At the ML-DFT-r2SCAN level, a neutral N vacancy in Zr5Np4C5N4 in I4/mmm, No. 139 (N-rich limit) shows a ΔEf of 3.4 eV.
According to ML-r²SCAN+U, a neutral O vacancy in U4RaBaO12 in C222, No. 21 (O-rich limit) has a ΔEf of 4.8 eV.